compound; space group; method; me* [m0]
Na2TiNi3W6O21; No. 12; ML-r2SCAN+U; 4.7
TiGeO3; No. 121; ML-r2SCAN+rVV10; 1.86
Na3Sr2TaO6; No. 12; ML-r2SCAN; 0.74
BaTiH2SBr2; No. 16; ML-r2SCAN+rVV10; 3.6